compound; space group; case; theory; remark; result
cubic YTa48In7Sb8 (312) surface; No. 200; -; ML-PBEsol; -; surface energy 2.2 J/m^2
monoclinic SrTiGe2O7; No. 5; -; ML-HSE06; -; electronic dielectric constant 3.7
Ag2ZnF4; Pbam; -; ML-r2SCAN; -; total (electronic + ionic) dielectric constant 10
Mn4Ag13; C2/m; Ag migration by the interstitial mechanism, path: the easiest; ML-r2SCAN on a learned potential's paths; -; activation barrier for hopping 0.1 eV
InAs1−xPx (x = 0.6875)/Al0.875Ga0.125As0.0625Sb0.9375 heterojunction, (001) orientation, at the in-plane lattice constant of InP; -; -; ML-HSE06 with spin–orbit coupling; this method failed a lab check; conduction band discontinuity ΔEc (positive if higher in Al0.875Ga0.125As0.0625Sb0.9375) 0.7 eV
tetragonal yttrium arsenate (118) surface; No. 141; from the bulk band edges; ML-r2SCAN; -; ionization potential (IP) 8.1 eV
trigonal YTiV3O8; No. 164; -; ML-r2SCAN; -; shear modulus 58 GPa
Pt-Na-Zr glass (10 at.% Na and 6 at.% Zr, balance Pt); -; -; ML-r2SCAN; a learned potential made the glass; per-atom formation energy -0.3 eV per atom
two-layer TaNi2S2 slab; -; -; ML-r2SCAN+rVV10; this method failed a lab check; work of separation 0.38 J/m^2
Mn; Fm-3m; neutral Mn vacancy, Mn-rich; ML-r2SCAN; -; energy of formation 1.6 eV
orthorhombic NaGe2P3 (110) surface; No. 36; -; ML-r2SCAN; -; ionization potential (IP) 4.9 eV
rhombohedral KNdS2(0001) on top of orthorhombic scandium(III) sulfide (001); -; -; ML-r2SCAN+rVV10 with HSE06 band edges; 4f levels left out; valence band discontinuity ΔEv (positive if higher in KNdS2) 0.5 eV
tetragonal Al20Si4P15; No. 119; -; ML-PBEsol with spin–orbit coupling; -; intrinsic resistivity at 300 K 49 μΩ·cm
tetragonal NaPb4S5; No. 87; S vacancy diffusion, path: the easiest; ML-r2SCAN+rVV10 on a learned potential's paths; -; activation barrier for hopping 0.9 eV
Fe-La-Ta glass (18 at.% La and 12 at.% Ta, balance Fe); -; -; ML-r2SCAN; a learned potential made the glass; per-atom formation energy 0.2 eV per atom
cubic Sr2ThTcO6; No. 225; -; ML-HSE06; -; estimated band gap 2.7 eV
TlInCl2; P213; (110) surface; ML-r2SCAN; -; surface energy 0.1 J/m^2
triclinic Zr3TiSi4Ni4; No. 1; -; ML-r2SCAN; -; shear modulus 99 GPa
β-AlxIn1−xGaO3 (x = 0.5)/β-Al1.5In0.25Ga0.25O3 heterojunction, (010) orientation, at the in-plane lattice constant of β-Al1.5In0.25Ga0.25O3; -; -; an ML model of a dielectric-dependent hybrid with spin–orbit coupling; this method failed a lab check; conduction band discontinuity ΔEc (positive if higher in β-Al1.5In0.25Ga0.25O3) 1.2 eV
amorphous As-Ge-S (23 at.% Ge and 13 at.% S, balance As); -; -; an ML model of a learned potential; -; mass per unit volume 4.4 g cm⁻³
cubic PrAu2Cu; No. 225; V_{Au}× defect, under gold-rich conditions; ML-r2SCAN; -; energy of formation 0.5 eV
MgSc2S4; Fd-3m; Cl on S's site, in the growth that favours it most; ML-r2SCAN with HSE06 band edges; further charges may be stable; defect formation energy with EF halfway between the VBM and CBM -0.4 eV
rhombohedral Hf4NiO (11-23) surface; No. 166; -; ML-r2SCAN+rVV10; -; vacuum work function 3.9 eV
orthorhombic Er3Ag2Ga9 (013) surface; No. 71; -; ML-r2SCAN; -; vacuum work function 4.1 eV